Surrogate-model predictions

{"formula": "bixbyite diindium trioxide", "case": "Fe–Ti defect pair (FeIn–TiIn)", "xc": "ML-predicted HSE06", "binding energy Eb for neutral pair from neutral constituents (isolated defects minus complex) [eV]": 0.62}
{"formula": "c-boron nitride", "case": "Ca–K defect pair (CaB–KB)", "xc": "surrogate HSE06", "binding energy Eb for Fermi level at the conduction band minimum (isolated defects minus complex) [eV]": -0.64}